compound	space group	functional	result
Mn₄FeSnGe₂	Fm3̄m, #225	ML-DFT (r2SCAN)	mean linear thermal expansion at 300 K 20.1 ppm/K
Ca7MgGe8Pd16	I-4m2	ML-r2SCAN, quasi-harmonic to first order	mean linear thermal expansion at 300 K by r2SCAN 14.3 10⁻⁶/K
Ni₃Zn₃Ga	R3̄m, #166	ML-r2SCAN, quasi-harmonic to first order	mean linear thermal expansion at 300 K by r2SCAN 14.4 10⁻⁶/K
Hf₆Ga₄Ge₃B₉	C2/c, #15	ML-DFT (r2SCAN)	mean linear thermal expansion at 300 K 8.4 ppm/K
InRh(BO₃)₂	R3̄, #148	ML-r2SCAN, quasi-harmonic to first order	mean linear thermal expansion at 300 K by r2SCAN 4.7 10⁻⁶/K
SrAu2Te2	I4/mmm	ML-DFT (r2SCAN)	mean linear thermal expansion at 300 K 22.5 ppm/K
HgCaIn₂O₂F₆	P4mm, #99	ML-r2SCAN, quasi-harmonic to first order	mean linear thermal expansion at 300 K by r2SCAN 10.5 10⁻⁶/K
Ca₂La₁₄ZnAg₇C₄	P1̄, #2	ML-r2SCAN, quasi-harmonic to first order	mean linear thermal expansion at 300 K by r2SCAN 11.4 10⁻⁶/K